orthorhombic KLiMgSiS4 (Pca21, No. 29)
functional: ML-HSE06
predicted band gap: 4.49 eV

orthorhombic BaGa3Pt3Au7 (Pmma, No. 51)
functional: ML-r2SCAN
plasma frequency: 3.94 eV

Ti5Te (C2/m)
functional: ML-r2SCAN
phonon-limited resistivity at 300 K: 137 μΩ cm

Mo(110) on NaTaO3(001) (orthorhombic perovskite structure)
functional: ML-r2SCAN+rVV10 with HSE06 band edges
electron barrier: 0.14 eV

amorphous S72Sc20Al8 oxynitride with 23% N
functional: an ML model of a learned potential
density: 3.19 g/cm³

interface of Zn0.875Mg0.125S0.4375Se0.5625 with GaAsSb (Sb fraction 0.875), coherently strained to (001)-oriented Si0.75Ge0.25
functional: ML-HSE06 + SOC
remark: this method failed a lab check
electron barrier from the first layer into the second: 0.00 eV

VPd3/CdTe(110) stack
functional: ML-r2SCAN
interface energy: 0.54 J/m²

I4/mcm BaTe2(112) on Cc Cu2SiSe3(010)
functional: ML-r2SCAN+rVV10 with HSE06 band edges
valence offset (film less substrate): 0.36 eV

Y6Ir5Au (Cmmm), (111) surface
functional: ML-r2SCAN
work function: 3.21 eV

(011) orthorhombic KB3CN2 surface (Amm2, No. 38), from the bulk band edges
functional: ML-HSE06
ionization energy: 3.73 eV

MoIr7 (P-6m2), (0001) surface
functional: ML-r2SCAN
surface energy: 2.50 J/m²

(201) tetragonal Rb2PdI4 surface (P4/mmm, No. 123)
functional: ML-r2SCAN+rVV10
surface energy: 0.20 J/m²